Machine-learning estimates

Compound & Symmetry & Theory & Remark & Result \\
\hline
(201̄) AlHf₃N surface & No. 12 & ML-r2SCAN meta-GGA & - & γ_surf 2.00 J m-2 \\
(001) O₆Sc₂SiSr surface & No. 62 & ML-r2SCAN meta-GGA & - & ionization energy 6.11 eV \\
CaWO4 & C2/c & ML-r2SCANh & - & ε(0) 11.5 \\
In0.25Ga0.75As/InP on GaAs0.0625Sb0.9375(001) & - & ML-HSE06 with spin–orbit coupling & this method failed a lab check & conduction band lineup (InP measured from In₀.₂₅Ga₀.₇₅As) 0.36 eV \\